Formula, Symmetry, Case, Functional, Remark, Result
a-Pb₀.₅Nb₀.₃₅Hf₀.₁₅O₁.₆₈, -, -, ML-r2SCAN+rVV10, a learned potential made the glass, E-modulus 47.4 GPa
Fr₂PtH₂, "I4/mmm, No. 139", Pt vacancy, ML-r2SCAN+rVV10 with HSE06 band edges, further charges may be stable, (0/-) level relative to the valence band maximum 2.12 eV
Au (001) in contact with PdSi (111) (MnP type), -, -, ML-r2SCAN+rVV10, this method failed a lab check, work of separation 2.53 J/m^2
Co (0001) in contact with Ni₂B (112) (CuAl2 type), -, -, ML-r2SCAN+rVV10, this method failed a lab check, work of separation 4.27 J/m^2
"film of crystalline HfZrN₂ on Al₂O₃, with 2 interfacial O atoms per nm²", -, -, ML-r2SCAN, a learned potential made the glass, W_sep (unrelaxed) 3.55 J/m^2
EuCo₃Se₆, "C2/m, No. 12", -, ML-r2SCAN+U, -, ΔH_f -0.65 eV atom⁻¹
AgHgSF, "Pmma, No. 51", F vacancy, ML-r2SCAN with HSE06 band edges, further charges may be stable, (+/0) level relative to the valence band maximum 1.42 eV
Lu₃CSc, "Pc, No. 7", -, ML-r2SCAN+rVV10, -, predicted band gap 0.00 eV
Mg2CdSe3, Cc, -, ML-r2SCAN+rVV10, without LO-TO splitting, maximum zone-center phonon frequency (no LO-TO splitting) 299 cm^-1
CaY₃Pt₈, "Cmmm, No. 65", -, ML-r2SCAN, -, elastic shear modulus 60 GPa
a-Ge₀.₇₂In₀.₂Al₀.₀₈O₁.₈₆, -, -, ML-r2SCAN+rVV10, a learned potential made the glass, E-modulus 68 GPa
film of crystalline ScVN₂ on SiO₂, -, -, ML-r2SCAN, a learned potential made the glass, W_sep (unrelaxed) 0.95 J/m^2
Ti2Nb4V3Te24, P-4m2, (102) surface, an ML model of the study of adsorption in HSE06 (starting from r2SCAN's structures), -, HSE06 adsorption energy of NH₃ -0.95 eV
L12 TmIn₃ (100)/hexagonal BN (0001) stack, -, -, ML-r2SCAN+rVV10, this method failed a lab check, work of separation 0.38 J/m^2
Cr3Ge on 6H-SiC(0001), -, -, ML-r2SCAN with HSE06 band edges, this method failed a lab check, n-type Schottky barrier 0.88 eV
CaY2Fe2Si6Ni4, R-3m, "Ni and Si on each other's sites, charge: 0", ML-r2SCAN, -, ΔE for site exchange of a nearby atom pair 1.35 eV
(110)-oriented BaCu(O₂)₂ surface, "P1̄, No. 2", -, an ML model of the study of adsorption in HSE06+D4 (starting from r2SCAN's structures), -, adsorption energy ΔE_F calculated with HSE06+D4 0.89 eV
amorphous Nb54Ti21Mo18Si7 oxide, -, -, ML-r2SCAN+rVV10, a learned potential made the glass, formation energy per atom -2.82 eV atom⁻¹
Lu2Ge2O7, C2/m, -, ML-GW (G0W0@r2SCAN), -, predicted band gap 6.59 eV
CaPt₂MgHf, "Fmm2, No. 42", -, ML-r2SCAN, -, elastic shear modulus 31.5 GPa
GaIn₃HfSe₈, "R3m, No. 160", -, ML-r2SCAN and PBEsol+U, -, optical dielectric constant 9.5
NaGeS₂, "P2/m, No. 10", "S antisite on the Ge site, defect formation energy minimized over growth conditions", ML-r2SCAN+rVV10 with HSE06 band edges, further charges may be stable, defect formation energy at mid-gap 1.93 eV
In₀.₅₆₂₅Al₀.₄₃₇₅P/GaAs₀.₆₂₅P₀.₃₇₅ heterostructure on a (001) In₀.₂₇₅Al₀.₇₂₅As substrate, -, -, ML-HSE06+SOC, this method failed a lab check, valence band lineup (first layer measured from the second layer) -0.66 eV
RbAlSe₄, "P4/nbm, No. 125", -, ML-r2SCAN+rVV10, -, electron effective mass 0.58 m_0